1. Ni5Ga4 in Immm, #71: ML-r²SCAN abs((N_↑ − N_↓)/(N_↑ + N_↓)) at E_F 3 %
2. Ni11O12 in P3_112, #151: ML-r²SCAN+U and HSE06 highest longitudinal piezoelectric charge constant d 1 pC/N
3. Y3MnO7 in Pm, #6: ML-r²SCAN+U energy separation to the next conduction band of the same spin 0.1 eV
4. CaBiMnH6 in F-43m, #216: ML-r²SCAN FM stabilisation energy against the most favourable competing order 4 meV per magnetic atom
5. Si2NiPt3Pd2 in P3m1: ML-r²SCAN resistivity–mean free path product along the best axis 11 ×10⁻¹⁶ Ω m²
6. Y4MnGa13Fe2Pd in F-43m, #216: ML-r²SCAN volume scaling exponent of the magnetic moment 1.1
7. Y15Hf5Al6Zn4Ir18 in Cm, #8: ML-r²SCAN product of electrical resistivity ρ and carrier mean free path λ 28 ×10⁻¹⁶ Ω m²
8. MgIn6Sn in P4/mmm: ML-r²SCAN position of the lowest plasmon resonance 11 eV
9. C15 NdPt2 (100)/orthorhombic Ba2PdF6 (100) junction: ML-r²SCAN+rVV10 shortest nearest-neighbor distance across the interface 2.3 Å
10. dicalcium silicide in Pnma, #62, Li atom occupying a Ca lattice site (Li(Ca)): ML-r²SCAN with HSE06 band edges (remark: further charges may be stable) E_CBM - E(0/-) 0.7 eV
11. Sr3Ni2Ag4 in C2/m: ML-r²SCAN incompressibility K 46 GPa
12. (011) SrY2CuO5 surface in Pnma, #62, from the bulk band edges: ML-r²SCAN E_vac − E_CBM 2.7 eV